Output of a DFT surrogate for materials that may not exist (not first-principles results)

Q: What does ML-r²SCAN give for a crystalline Nb₃ScC₄ gate on amorphous HfO₂ (remark: a learned potential made the glass)?
A: The unrelaxed work of separation is 1.90 J/m2.

Q: What does ML-r²SCAN give for crystalline MoTiN2 on amorphous ZrO2 with 4.5 O/nm² between them (remark: a learned potential made the glass)?
A: The unrelaxed work of separation is 4.44 J/m2.

Task: estimate the ML-r²SCAN result for an Ir₃Ta gate on amorphous SiO₂ (remark: a learned potential made the glass).
Answer: unrelaxed work of separation 1.03 J/m2

Task: estimate the ML-r²SCAN result for a CdNi gate on amorphous HfO₂ (remark: a learned potential made the glass).
Answer: unrelaxed work of separation 0.70 J/m2

Task: estimate the ML-r²SCAN result for a Sr₃Cu gate on amorphous HfO₂ (remark: a learned potential made the glass).
Answer: unrelaxed work of separation 2.44 J/m2

Task: estimate the ML-r²SCAN result for an Ir₃Zr gate on amorphous Al₂O₃, interfacial oxygen 4.5 nm⁻² (remark: a learned potential made the glass).
Answer: unrelaxed work of separation 2.90 J/m2

Q: What does ML-r²SCAN give for an AlLu gate on amorphous SiO₂ (remark: a learned potential made the glass)?
A: The unrelaxed work of separation is 2.40 J/m2.

Task: estimate the ML-r²SCAN result for a BaCo gate on amorphous ZrO₂, interfacial oxygen 2 nm⁻² (remark: a learned potential made the glass).
Answer: unrelaxed work of separation 2.67 J/m2

Task: estimate the ML-r²SCAN result for an AgAl gate on amorphous HfO₂, interfacial oxygen 2 nm⁻² (remark: a learned potential made the glass).
Answer: unrelaxed work of separation 2.74 J/m2

Q: What does ML-r²SCAN give for an AgZr gate on amorphous HfO₂ (remark: a learned potential made the glass)?
A: The unrelaxed work of separation is 2.13 J/m2.

Task: estimate the ML-r²SCAN result for crystalline ScN on amorphous Al2O3 (remark: a learned potential made the glass).
Answer: unrelaxed work of separation 1.75 J/m2

Q: What does ML-r²SCAN give for a TaHf gate on amorphous ZrO₂ (remark: a learned potential made the glass)?
A: The unrelaxed work of separation is 4.20 J/m2.

Task: estimate the ML-r²SCAN result for a La₃Cu gate on amorphous Al₂O₃ (remark: a learned potential made the glass).
Answer: unrelaxed work of separation 3.22 J/m2

Q: What does ML-r²SCAN give for largely disordered BeMo on amorphous HfO2 (remark: a learned potential made the glass)?
A: The unrelaxed work of separation is 2.93 J/m2.

Task: estimate the ML-r²SCAN result for a crystalline Nb₃MoC₄ gate on amorphous Al₂O₃, interfacial oxygen 2 nm⁻² (remark: a learned potential made the glass).
Answer: unrelaxed work of separation 2.30 J/m2

Task: estimate the ML-r²SCAN result for an Os₃Ti gate on amorphous HfSiO₄ (remark: a learned potential made the glass).
Answer: unrelaxed work of separation 1.89 J/m2

Q: What does ML-r²SCAN give for a BaMo gate on amorphous ZrO₂, interfacial oxygen 7 nm⁻² (remark: a learned potential made the glass)?
A: The unrelaxed work of separation is 2.79 J/m2.

Q: What does ML-r²SCAN give for a Sb₃Tl gate on amorphous ZrO₂ (remark: a learned potential made the glass)?
A: The unrelaxed work of separation is 0.34 J/m2.

Q: What does ML-r²SCAN give for a crystalline Ti₃Cd gate on amorphous Al₂O₃ (remark: a learned potential made the glass)?
A: The unrelaxed work of separation is 3.23 J/m2.

Task: estimate the ML-r²SCAN result for a crystalline Zr₃ReN₄ gate on amorphous Al₂O₃, interfacial oxygen 2 nm⁻² (remark: a learned potential made the glass).
Answer: unrelaxed work of separation 3.61 J/m2

Q: What does ML-r²SCAN give for NiSi3 on amorphous Al2O3 (remark: a learned potential made the glass)?
A: The unrelaxed work of separation is 1.53 J/m2.

Task: estimate the ML-r²SCAN result for largely disordered Re3Ca on amorphous SiO2 (remark: a learned potential made the glass).
Answer: unrelaxed work of separation 3.26 J/m2

Q: What does ML-r²SCAN give for an Y₃Si gate on amorphous ZrO₂, interfacial oxygen 7 nm⁻² (remark: a learned potential made the glass)?
A: The unrelaxed work of separation is 3.99 J/m2.

Task: estimate the ML-r²SCAN result for a Ta₃Zr gate on amorphous ZrO₂ (remark: a learned potential made the glass).
Answer: unrelaxed work of separation 3.82 J/m2